Estimates, from a fitted model

# ML-estimated Debye temperature θ_D [kelvin]; ML-estimated enthalpy of formation [eV/atom]
Ni2SrSb2 = 233 -0.58
CoLuAsO = 299 -1.85
Ga2PtSr = 235 -0.76
CuLaGe2 = 321 -0.65
V2S = 513 -0.76
In4Ga5Sr5 = 243 -0.44
cubic Co0.53Fe1.47CrGa (F-43m, #216) = 413 -0.13
CaP12Ru4 = 584 -0.63
Nb2PdS4 = 268 -1.07
Pd2YbTe2 = 174 -0.92
RuAuPO = 233 -0.77
Mo4Ga19.6Ge0.4Te = 278 -0.18
Mo3Sr2O11 = 331 -2.50
Fe0.7373Co0.0307Cu0.192Mn0.04 = 394 0.04
Ni3BaAs4O14 = 414 -1.67
tetragonal DySi2Pt2 (P4/nmm, #129) = 248 -1.08
VNbTiHfEu = 194 -0.04
EuPd2Si2.85Ge0.15 = 316 -0.73
Er2Mn2Si4TaRh4 = 377 -0.89
V0.28Nb0.72 = 286 -0.02
SrCu2As1.7Sb0.3 = 229 -0.58
AlCuNiAg = 322 -0.21
VMnNi2 = 442 -0.16
ScSi2In = 372 -0.42